A machine-learned model estimated all of the following values to approximate the stated functional; they are not calculations or measurements. Some random noise has been added.

For the film-substrate work of separation (including relaxation, with the impurity remaining on the surface where it is more stable) for Sr(111) on Ta2C(01-11) with N at 0.78 monolayer coverage trapped beneath the film (remark: not checked against measurements), the ML-predicted r2SCAN meta-GGA value is 1.7 J m⁻².
With ML-predicted r2SCAN meta-GGA, the relaxed film-substrate work of separation for polar orthorhombic hafnia-structured ZrO2(110) covered first with H at an areal density of 11.7 nm^-2 and then with Ga(010) (remark: not checked against measurements) is about 0.3 J m⁻².
We consider an interface holding O at a dose of 1.4e15 cm^-2 between Ni(111) and HfSiO4(100) (remark: this method failed a lab check: a work of adhesion's change between two substrates), for which the ML-predicted r²SCAN+rVV10 work of separation after relaxation is 0.6 J m⁻².
The predicted film-substrate work of separation (including relaxation, with the impurity remaining on the surface where it is more stable) for Co(0001) bonded to WSi2(001) with a sheet density of 8.1e14 Cr atoms per cm² in between (remark: not checked against measurements), using ML-predicted r2SCAN meta-GGA, is about 4.7 J m⁻².
In the case of the Sn(100)/OsB2(210) boundary decorated with S at a dose of 5.9e14 cm^-2 (remark: this method has passed no lab check, and failed one on pairs that react), the work of separation from ML-predicted r²SCAN+rVV10 is 1.2 J m⁻².
For the interface between CuPd(110) and WO3(010) containing 1.2e15 atoms/cm² of S (remark: not checked against measurements), the work of adhesion (energy per area to part the interface into relaxed surfaces, leaving the impurity where the energy is lower) expected from ML-predicted r2SCAN meta-GGA is about 0.1 J m⁻².
Applied to an overlayer of Ag(111) on VN(001) with 8.4 atoms/nm² of Cr at the buried interface (remark: this method has passed no lab check, and failed one on pairs that react), ML-predicted r²SCAN+rVV10 gives the relaxed work of separation (impurity left on the energetically preferred surface) as 2.4 J m⁻².
